Formula  Space group  Functional  Average sound velocity [km s⁻¹]
Y2MnGa3  #166  ML-DFT-r2SCAN  3.4